compound; space group; system; method; remark; result
Mg₄Mn₇CoO₁₆; I-42d; -; ML-r²SCAN+U; -; electron effective mass m* 1.27 m₀
MgCa₄O₅; I4/mmm; -; ML-HSE06 hybrid DFT; -; high-frequency dielectric constant ε∞ 3.33
glassy AgSbTeSe (atomic ratio Ag:Sb:Te:Se = 40:22:10:28); -; -; ML-r²SCAN+rVV10; a learned potential made the glass; elastic modulus 33.3 GPa
TlInF₄; Pbcm; -; ML-r²SCANh; without LO-TO splitting; highest optical phonon frequency at Γ 534 cm-1
C7H10CoO10; P-1; -; ML-HSE06 hybrid DFT; -; estimated Eg 3.60 eV
NbC(100) contact to GaTe monolayer; -; -; ML-r²SCAN+rVV10 with HSE06 band edges; this method failed a lab check; Schottky barrier to the conduction band 0.30 eV
VC; Cmcm; (110) surface; ML-r2SCAN meta-GGA; -; work function Φ 3.88 eV
Ca₂In; Pnma; -; ML-r2SCAN meta-GGA; -; intrinsic resistivity at 300 K 102 μΩ·cm
amorphous Ge49In7S21Te23; -; -; ML-r²SCAN with HSE06's shift; "a learned potential made the glass; this method failed a lab check"; estimated E_Tauc 0.42 eV
YMoO₄(001) surface; P2₁/c; from the bulk band edges; ML-r²SCAN+U; -; ionization potential 5.27 eV
amorphous Ti79Nb21 oxide; -; -; ML-r2SCAN meta-GGA; a learned potential made the glass; εs 31.0
glassy Si–B–Al–O–N (31.6 at.% Si, 5 at.% B, 1.9 at.% Al, 36.8 at.% O and 24.6 at.% N); -; -; ML-r²SCAN with HSE06's shift; "a learned potential made the glass; this method failed a lab check"; estimated E_Tauc 5.31 eV
amorphous Al38Hf33Si29 oxynitride with 50% N; -; -; ML-r²SCAN+rVV10; a learned potential made the glass; dens. 5.69 g cm⁻³
non-crystalline GaInGeAs (atomic ratio Ga:In:Ge:As = 65:11:6:18); -; -; ML-r2SCAN meta-GGA; a learned potential made the glass; εs 21.9
β-Al₁.₅In₀.₂₅Ga₀.₂₅O₃/β-(Al₀.₆₂₅Ga₀.₃₇₅)₂O₃ heterostructure on β-Al₀.₅Ga₁.₅O₃(010); -; -; an ML model of a dielectric-dependent hybrid+SOC; this method failed a lab check; conduction-band edge of β-Al₁.₂₅Ga₀.₇₅O₃ above that of β-Al₁.₅In₀.₂₅Ga₀.₂₅O₃ 0.37 eV
amorphous Si53Al27Ti20 oxynitride with 45% N; -; -; ML-r²SCAN with HSE06's shift; "a learned potential made the glass; this method failed a lab check"; estimated E_Tauc 3.53 eV